In place of calculations or measurements, all entries below give a machine-learned model's estimate of what the named method would yield. Some random noise has been added.

For chromium(110) on calcium fluoride (111) with P at a coverage of 0.25 ML where the two meet (remark: not checked against measurements), the interfacial work of separation expected from ML-r2SCAN meta-GGA is 0.2 J/m^2.
For the iridium(001)/β-gallia-type alumina(100) boundary decorated with 0.78 ML of Zr (remark: not checked against measurements), we find the ML-r2SCAN meta-GGA relaxed adhesion energy (work per area to split the interface, minimized over which surface keeps the impurity) to be 1.3 J/m^2.
The table lists the ML-r2SCAN+rVV10 work of separation (relaxed separated slabs minus the joined interface, per unit area, with the impurity on its preferred side) for an interface holding 9.1e14 P atoms per square centimetre between silver(111) and C49-type titanium disilicide (001) (remark: this method has passed no lab check, and failed one on pairs that react) as 1.3 J/m^2.
Estimated work of separation (relaxed separated slabs minus the joined interface, per unit area, with the impurity on its preferred side) for nickel(111)/N-ended ditantalum nitride (11$\bar{2}$1) with 4.9 atoms/nm² of Al between film and substrate (remark: this method has passed no lab check, and failed one on pairs that react) (ML-r2SCAN+rVV10): 2.5 J/m^2.
If you need the impurity-modified work of separation for the titanium nitride (001)/tantalum disilicide (10$\bar{1}$1) junction incorporating Al at 10.8 atoms per nm² (remark: not checked against measurements), ML-r2SCAN meta-GGA gives 0.74 J/m^2.
The value we adopt for the ML-r2SCAN+rVV10 relaxed work of adhesion of the thallium(0001)/titanium carbide (001) interface with 1.1e15 atoms/cm² of Mn (remark: this method has passed no lab check, and failed one on pairs that react) is 2.0 J/m^2.
At the ML-r2SCAN+rVV10 level, the relaxed film-substrate work of separation for tungsten(110) on diniobium carbide (0001) with 8.3 atoms/nm² of O where the two meet (remark: this method has passed no lab check, and failed one on pairs that react) is 2.1 J/m^2.
